Learned estimates of DFT results for real and hypothetical materials

According to ML-r2SCAN+rVV10, amorphous Zn50Zr33Al17 oxynitride with 80% N (remark: a learned potential made the glass) has a mass density ρ_m of 5.2 g/cm3.
According to ML-r2SCAN+rVV10, the Ba2Ga10Si2Pd (102) surface (space group #123) has an E_surf of 0.9 J m-2.
At the ML model of a learned potential level, Ge0.7Mg0.3O1.215N0.323 glass shows a ρ_mass of 3.7 g/cm3.
According to ML-r²SCAN, Sr2YbTaO6 (space group P21/c) has an enthalpy of formation of -3.4 eV atom⁻¹.
According to ML-r2SCAN+rVV10, Ag(001) in contact with ReB2(11−20) (rhenium diboride structure) (remark: this method failed a lab check) has a W_sep of 2.8 J m-2.
According to ML-r²SCAN, GeP (space group I4mm) has a modulus of elasticity in shear of 57 GPa.
According to ML-r2SCAN and r2SCAN+rVV10, MnSb2Se4 (space group #12) has an ε(0) of 36.
According to ML-r²SCAN, PdTi15O32 (space group #189) has a predicted bandgap of 1.7 eV.
According to ML-HSE06+SOC, a Ge0.28125Si0.71875/GaSb0.1875As0.8125 heterostructure, (001) orientation, at the in-plane lattice constant of Si0.375Ge0.625 (remark: this method failed a lab check) has a valence band offset of Si0.71875Ge0.28125 with respect to GaAs0.8125Sb0.1875 of -0.3 eV.
At the ML-HSE06+SOC level, an In0.4375Al0.125Ga0.4375P/In0.375Ga0.625As0.0625P0.9375 heterostructure, (001) orientation, at the in-plane lattice constant of GaAs (remark: this method failed a lab check) shows a conduction band offset of In0.375Ga0.625As0.0625P0.9375 with respect to In0.4375Al0.125Ga0.4375P of -0.1 eV.
According to ML-r²SCAN, Ni7Mo2 (space group #174) has a plasma frequency ω_p of 2.7 eV.
According to ML-r²SCAN, KIn6O12 (space group #87) has a modulus of elasticity in shear of 32 GPa.
At the ML-r²SCAN level, Pr7B6C7N4 (space group #81) shows a plasma frequency ω_p of 2.2 eV.
At the ML-r2SCAN+rVV10 level, (Al2O3)0.84(La2O3)0.16 glass (remark: a learned potential made the glass) shows a mass density ρ_m of 3.8 g/cm3.
At the ML-r2SCAN+rVV10 level, Cd2Br3F (space group C2/m) shows an electron effective mass of 0.3 m0.
According to ML-r2SCAN+U, CaGa2O4 (space group Cmcm) has an electron effective mass of 0.3 m0.